ZnSe(100) covered by CaCl2(010) was studied in ML-r2SCAN+rVV10 (remark: this method failed a lab check), where its work of separation W_sep equals 0.5 J/m².
tetragonal TaTiSbO6 (P4_2nm, #102) was studied in ML-r2SCAN+U, where its bulk modulus B equals 185 GPa.
Within ML-r2SCAN, a Va(N) (q = 0) center in tetragonal Hf4Zr6TaTi2N10 (P4/mmm, #123) (N-rich) is found to have a formation energy of 2.2 eV.
TlGa3(BO3)4 (R-3) was studied in ML-r2SCAN, where its m_h* equals 4 m0.
Within ML-r2SCAN, cubic ZrMnGa4 (F-43m, #216) is found to have a bulk modulus B of 94 GPa.
amorphous Si68Sc32 oxide was studied in an ML model of a learned potential, where its mass density ρ_m equals 2.6 g/cm3.
monolayer α-In2Se3 (octahedral In down) on an Au(111) electrode was studied in ML-r2SCAN+rVV10 with HSE06 band edges (remark: this method failed a lab check), where its electron Schottky barrier equals -0.4 eV.
orthorhombic Ca3In42GaAs2 (Pmmm, #47) was studied in ML-r2SCAN, where its Drude plasma frequency equals 4.6 eV.
Rb2MoO2S2 (Cm) was studied in ML-r2SCAN and r2SCAN+rVV10, where its static ε_r equals 5.9.
Within ML-r2SCAN, the (010) surface of LiBO2 (Cc) is found to have an ionisation energy of 6.6 eV.
Within ML-r2SCAN+rVV10, C2/c Y2SiO5(11-1) on P-1 Ca2V2O7(001) (remark: this method failed a lab check) is found to have a work of separation W_sep of 1.3 J/m².
Within ML-r2SCAN+rVV10, amorphous In66Si34 oxide (remark: a learned potential made the glass) is found to have a material density of 5.4 g/cm3.
cubic UTiZn6Rh (Pm-3m, #221) was studied in ML-r2SCAN, where its predicted energy gap equals 0.0 eV.
amorphous Zr69Ta25Hf6 oxide was studied in ML-r2SCAN with HSE06's shift (remark: a learned potential made the glass; this method failed a lab check), where its predicted Tauc gap energy E_T equals 4.9 eV.
Within ML-r2SCAN+rVV10, a Va(Cu) (q = 0) center in cubic TiCuBe4 (F-43m, #216) (Cu-rich) is found to have a formation energy of 2.3 eV.
Within ML-r2SCAN+U+rVV10, RbLiGa2Cl8 (C2/m) is found to have a m_h* of 5 m0.